Surrogate-model predictions

formula	space group	case	method	result
diamond cubic Si	Fd-3m	Ag on Si's site next to C on Si's site	surrogate HSE06	binding energy E<sub>b</sub> (positive if bound) for n-type limit, E<sub>F</sub> = E<sub>c</sub> 0.89 eV
bixbyite In<sub>2</sub>O<sub>3</sub>	-	La<sub>In</sub>–Ti<sub>In</sub>	ML-estimated HSE06	binding energy E<sub>b</sub> (positive if bound) for La<sub>In</sub><sup>×</sup> + Ti<sub>In</sub><sup>•</sup> -> (La<sub>In</sub>–Ti<sub>In</sub>)<sup>•</sup> 0.18 eV
monoclinic HfO2	P21/c	B on Hf's site next to S on O's site	surrogate HSE06	binding energy E<sub>b</sub> (positive if bound) for B<sub>Hf</sub>′′ + S<sub>O</sub><sup>×</sup> -> (B<sub>Hf</sub>–S<sub>O</sub>)′′ 1.85 eV
4H-SiC	No. 186	Ge<sub>Si</sub>–Be<sub>i</sub>	ML-predicted HSE06	binding energy E<sub>b</sub> (positive if bound) for n-type limit, E<sub>F</sub> = E<sub>c</sub> 0.03 eV
alpha-Al<sub>2</sub>O<sub>3</sub>	-	Fe<sub>i</sub>–Na<sub>i</sub>	ML-HSE06	binding energy E<sub>b</sub> (positive if bound) for neutral defects 0.72 eV
monoclinic ZrO<sub>2</sub>	No. 14	Cu<sub>i</sub>–Li<sub>i</sub>	ML-HSE06	binding energy E<sub>b</sub> (positive if bound) for Cu<sub>i</sub><sup>•••</sup> + Li<sub>i</sub><sup>•</sup> -> (Cu<sub>i</sub>–Li<sub>i</sub>)<sup>••••</sup> -0.26 eV
HfSiO4	I41/amd	Se on O's site next to Ta on Si's site	ML-predicted HSE06	binding energy E<sub>b</sub> (positive if bound) for Se<sub>O</sub><sup>×</sup> + Ta<sub>Si</sub>′ -> (Se<sub>O</sub>–Ta<sub>Si</sub>)′ 1.09 eV
β-Si3N4	P63/m	Ti on Si's site next to Ti on Si's site	surrogate HSE06	binding energy E<sub>b</sub> (positive if bound) for Ti<sub>Si</sub><sup>×</sup> + Ti<sub>Si</sub><sup>×</sup> -> (Ti<sub>Si</sub>–Ti<sub>Si</sub>)<sup>×</sup> 0.09 eV
zinc-blende ZnS	No. 216	Re<sub>Zn</sub>–Na<sub>i</sub>	estimated HSE06	binding energy E<sub>b</sub> (positive if bound) for n-type limit, E<sub>F</sub> = E<sub>c</sub> 0.72 eV
β-Ga2O3	C2/m	S on O's site next to interstitial O	surrogate HSE06	binding energy E<sub>b</sub> (positive if bound) for neutral defects 0.58 eV
ordered Hf<sub>0.5</sub>Zr<sub>0.5</sub>O<sub>2</sub>	No. 7	P<sub>O</sub>–Li<sub>i</sub>, long-range-ordered alloy	ML-predicted HSE06	binding energy E<sub>b</sub> (positive if bound) for P<sub>O</sub>′ + Li<sub>i</sub>′ -> (P<sub>O</sub>–Li<sub>i</sub>)′′ 0.35 eV
zircon (ZrSiO<sub>4</sub>)	-	Ti<sub>Si</sub>–V<sub>Zr</sub>	ML-estimated HSE06	binding energy E<sub>b</sub> (positive if bound) for Ti<sub>Si</sub><sup>×</sup> + V<sub>Zr</sub>′′′′ -> (Ti<sub>Si</sub>–V<sub>Zr</sub>)′′′′ 0.55 eV
diamond (C)	-	hydrogen interstitial next to a vanadium interstitial	ML-HSE06	binding energy E<sub>b</sub> (positive if bound) for p-type limit, E<sub>F</sub> = E<sub>v</sub> 0.06 eV
cubic BAs	F-43m	Be on B's site next to K on B's site	estimated HSE06	binding energy E<sub>b</sub> (positive if bound) for Be<sub>B</sub>′ + K<sub>B</sub><sup>×</sup> + h⁺ -> (Be<sub>B</sub>–K<sub>B</sub>)<sup>×</sup> 0.71 eV
anatase (TiO<sub>2</sub>)	-	Mo<sub>Ti</sub>–V<sub>Ti</sub>	ML-estimated HSE06	binding energy E<sub>b</sub> (positive if bound) for Mo<sub>Ti</sub><sup>••</sup> + V<sub>Ti</sub>′′′′ -> (Mo<sub>Ti</sub>–V<sub>Ti</sub>)′′ 1.22 eV
InGaZnO<sub>4</sub>	No. 10	Mn<sub>Zn</sub>–P<sub>O</sub>, long-range-ordered alloy	surrogate HSE06	binding energy E<sub>b</sub> (positive if bound) for Mn<sub>Zn</sub><sup>×</sup> + P<sub>O</sub><sup>•</sup> -> (Mn<sub>Zn</sub>–P<sub>O</sub>)<sup>•</sup> 0.52 eV
wurtzite GaN	P63mc	Ba on Ga's site next to C on Ga's site	estimated HSE06	binding energy E<sub>b</sub> (positive if bound) for Ba<sub>Ga</sub><sup>×</sup> + C<sub>Ga</sub><sup>•</sup> -> (Ba<sub>Ga</sub>–C<sub>Ga</sub>)<sup>•</sup> 1.6 eV
MgO	-	Cl<sub>O</sub>–Te<sub>O</sub>	surrogate HSE06	binding energy E<sub>b</sub> (positive if bound) for p-type limit, E<sub>F</sub> = E<sub>v</sub> -0.85 eV
quartz (SiO<sub>2</sub>)	No. 154	N<sub>O</sub>–Y<sub>Si</sub>	surrogate HSE06	binding energy E<sub>b</sub> (positive if bound) for N<sub>O</sub>′ + Y<sub>Si</sub>′ -> (N<sub>O</sub>–Y<sub>Si</sub>)′′ -1.51 eV
BN	No. 216	Mn<sub>B</sub>–Li<sub>i</sub>	ML-estimated HSE06	binding energy E<sub>b</sub> (positive if bound) for neutral defects 4.34 eV
Ge	-	As<sub>Ge</sub>–Cr<sub>i</sub>	surrogate HSE06	binding energy E<sub>b</sub> (positive if bound) for neutral defects 0.26 eV
2H-WSe2	P63/mmc	Ti on W's site next to interstitial Fe	estimated HSE06	binding energy E<sub>b</sub> (positive if bound) for Ti<sub>W</sub>′ + Fe<sub>i</sub><sup>••</sup> -> (Ti<sub>W</sub>–Fe<sub>i</sub>)<sup>•</sup> 1.23 eV
2H-WS<sub>2</sub>	-	Sb<sub>W</sub>–O<sub>i</sub>	surrogate HSE06	binding energy E<sub>b</sub> (positive if bound) for Sb<sub>W</sub>′ + O<sub>i</sub><sup>×</sup> -> (Sb<sub>W</sub>–O<sub>i</sub>)′ 0 eV
fluorite CaF<sub>2</sub>	-	Al<sub>Ca</sub>–Co<sub>i</sub>	ML-HSE06	binding energy E<sub>b</sub> (positive if bound) for neutral defects 1.9 eV
cubic Y<sub>2</sub>O<sub>3</sub>	No. 206	V<sub>O</sub>–Be<sub>i</sub>	ML-predicted HSE06	binding energy E<sub>b</sub> (positive if bound) for V<sub>O</sub><sup>×</sup> + Be<sub>i</sub><sup>••</sup> -> (V<sub>O</sub>–Be<sub>i</sub>)<sup>••</sup> 1.01 eV
wurtzite BeO	-	C<sub>O</sub>–C<sub>O</sub>	ML-predicted HSE06	binding energy E<sub>b</sub> (positive if bound) for C<sub>O</sub><sup>••</sup> + C<sub>O</sub><sup>••</sup> -> (C<sub>O</sub>–C<sub>O</sub>)<sup>••••</sup> 1.41 eV
rutile SnO2	P42/mnm	Ga on O's site next to Se on O's site	ML-estimated HSE06	binding energy E<sub>b</sub> (positive if bound) for E<sub>F</sub> = E<sub>v</sub> + E<sub>g</sub>/2 0.99 eV
hexagonal La<sub>2</sub>O<sub>3</sub>	-	C<sub>O</sub>–Fe<sub>i</sub>	ML-estimated HSE06	binding energy E<sub>b</sub> (positive if bound) for C<sub>O</sub>′′ + Fe<sub>i</sub><sup>×</sup> -> (C<sub>O</sub>–Fe<sub>i</sub>)′′ 0.65 eV
zinc-blende GaSb	F-43m	In on Ga's site next to O on Sb's site	surrogate HSE06	binding energy E<sub>b</sub> (positive if bound) for In<sub>Ga</sub><sup>×</sup> + O<sub>Sb</sub><sup>×</sup> -> (In<sub>Ga</sub>–O<sub>Sb</sub>)<sup>×</sup> 0.46 eV
zinc-blende ZnSe	F-43m	In on Zn's site next to S on Se's site	ML-predicted HSE06	binding energy E<sub>b</sub> (positive if bound) for In<sub>Zn</sub><sup>•</sup> + S<sub>Se</sub><sup>×</sup> -> (In<sub>Zn</sub>–S<sub>Se</sub>)<sup>•</sup> 0.11 eV
antiferrodistortive SrTiO<sub>3</sub>	-	S<sub>O</sub>–Mn<sub>i</sub>	ML-HSE06	binding energy E<sub>b</sub> (positive if bound) for Fermi level at the host's own trapped hole's level -2.21 eV
GaAs	-	Li<sub>Ga</sub>–F<sub>i</sub>	surrogate HSE06	binding energy E<sub>b</sub> (positive if bound) for Li<sub>Ga</sub><sup>×</sup> + F<sub>i</sub><sup>•</sup> -> (Li<sub>Ga</sub>–F<sub>i</sub>)<sup>•</sup> 1.15 eV